At the ML-r2SCAN+rVV10 level, the ZrTeS bilayer (remark: this method failed a lab check) shows an energy per unit area required to separate the layers of 0.283 J/m².
At the ML-r2SCAN+rVV10 level, amorphous As16Ge17Se67 (remark: a learned potential made the glass) shows a mass density of 4.21 g cm⁻³.
At the ML-DFT-HSE06 level, K₂Ca₂CuO₄ (P4₂/m, no. 84) shows an estimated energy gap of 3.29 eV.
According to ML-DFT-r2SCAN, tripotassium phosphate (K₃PO₄) (Pnma, no. 62) has an electronic dielectric constant of 2.35.
According to ML-r2SCAN+rVV10 with HSE06 band edges, Sb(0001)/Hf-ended orthorhombic perovskite-structured SrHfO₃(101) has an electron barrier height of 3.44 eV.
At the ML-HSE06 + spin-orbit coupling level, the Zn₀.₄₃₇₅Cd₀.₅₆₂₅Se/Zn₀.₃₁₂₅Cd₀.₆₈₇₅S interface on a (001) Zn₀.₃₇₅Cd₀.₆₂₅Se substrate (remark: this method failed a lab check) shows a CBO (Zn₀.₃₁₂₅Cd₀.₆₈₇₅S relative to Zn₀.₄₃₇₅Cd₀.₅₆₂₅Se) of 0.06 eV.
At the ML-r2SCAN with HSE06's shift level, a-Ga–As–Te–Se (55 at.% Ga, 10 at.% As, 24 at.% Te and 11 at.% Se) (remark: a learned potential made the glass; this method failed a lab check) shows an estimated optical band gap (Tauc) of 0.95 eV.
According to ML-r2SCAN+rVV10, TiV4W3S14 (R3) has an E_f of -1.10 eV/atom.
According to ML-DFT-r2SCAN, HfCoB₄ (Pbam, no. 55) has a bulk elastic modulus of 262 GPa.
At the ML-DFT-r2SCAN level, the interchange of one Al atom and one Ge atom in Sr₃Al₂Ge₄ (C2/m, no. 12) (charge: 0) shows a formation energy of a close antisite pair of 1.01 eV.
At the ML-DFT-HSE06 level, F at the Se position in bismuth selenide (Bi₂Se₃) (Pnma, no. 62) (remark: further charges may be stable) shows a (0/1+) defect level above the top of the valence band of 1.49 eV.
At the ML-DFT-r2SCAN level, KAgNpS3 (Cmcm) (at 300 K) shows a monoisotopic lattice thermal conductivity of 1.96 W/mK.
At the ML-DFT-r2SCAN level, Hf3CoGa5 (P-62m) shows a plasma energy of 2.98 eV.
According to ML-r2SCAN on a learned potential's paths, vacancy-mediated Au self-diffusion in LuAuSi (P6̄2m, no. 189) (path: the easiest) has a migration energy barrier of 1.84 eV.
According to ML-r2SCAN with HSE06's shift, amorphous Ge39Sb10Se34Te17 (remark: a learned potential made the glass; this method failed a lab check) has an estimated optical band gap (Tauc) of 0.66 eV.
At the ML-DFT-r2SCAN level, Li2AgInCl6 (R3) shows an effective mass of a hole (m*_h) of 4.5 mₑ.
At the ML-r2SCAN+rVV10 level, OsAs₂(010) surface (Pnnm, no. 58) shows an ionization energy of 5.20 eV.
According to ML-r2SCAN+rVV10, a-AlMgBOx (Al:Mg:B = 66:24:10) (remark: a learned potential made the glass) has a Young's modulus E of 133 GPa.
At the ML-r2SCAN+rVV10 level, AcDyIn₂Te₂Se₂O₂ (P4/nmm, no. 129) shows an effective mass of a hole (m*_h) of 0.59 mₑ.
According to ML-r2SCAN+rVV10 with HSE06 band edges, a film of hexagonal LaGa₂(0001) on cubic CaS(100) (remark: this method failed a lab check) has an electron barrier height of 0.33 eV.
At the ML-DFT-r2SCAN level, Sr3Mg2Ir (P-3m1) shows a plasma energy of 3.21 eV.
According to ML-r2SCAN+rVV10, the Pd₂HSe₂ bilayer (remark: this method failed a lab check) has an energy per unit area required to separate the layers of 0.503 J/m².
At the ML-DFT-r2SCAN level, NH₄RbBr₂ (I4₁/amd, no. 141) shows an effective mass of a hole (m*_h) of 3.6 mₑ.
At the ML-r2SCAN+rVV10 level, amorphous Ge43As24Sb4Te29 (remark: a learned potential made the glass) shows a mass density of 5.37 g cm⁻³.
At the ML-r2SCAN+rVV10 level, cubic YZn(100) deposited on perovskite YScO₃(100) (remark: this method failed a lab check) shows a work per unit area to separate the interface into two free surfaces of 1.81 J/m².
According to ML-r2SCAN+rVV10 with HSE06 band edges, a film of fcc Au(110) on trigonal Li₂CeP₂(0001) (remark: this method failed a lab check) has an electron barrier height of 0.48 eV.
At the ML model of the study of adsorption in HSE06 (starting from r2SCAN's structures) level, Ca₂NiCu(112̄0) surface (R3m, no. 160) shows a HSE06-calculated sulfur adsorption energy ΔE_S of -2.81 eV.
At the ML-DFT-r2SCAN level, Ca₂Ir₃ZnAl₄ (P4̄m2, no. 115) shows an E_f of -0.71 eV/atom.
At the ML-DFT-r2SCAN level, RhAl₃ (P6₃/mmc, no. 194) shows a plasma energy of 4.00 eV.
According to ML-DFT-r2SCAN, PrMnNi₄(011) surface (Cmmm, no. 65) has a γ_surf of 1.81 J/m².
According to ML-r2SCAN+rVV10 with HSE06 band edges, a film of rhombohedral PdCoO₂(011̄2) on half-Heusler ThNiSn(100) (remark: this method failed a lab check) has an electron barrier height of 0.08 eV.
At the ML model of a learned potential level, a-Si–Sb–Se–S (22 at.% Si, 20 at.% Sb, 5 at.% Se and 53 at.% S) shows a mass density of 2.75 g cm⁻³.